{"compound": "orthorhombic Sc6U2Ag2Au5", "space_group": "Pca21, orthorhombic", "method": "ML-r²SCAN", "ω_p [eV]": 1.80}
{"compound": "MgN2", "space_group": "C2/c", "system": "(11-1) surface", "method": "ML-r²SCAN", "ionization energy [eV]": 3.94}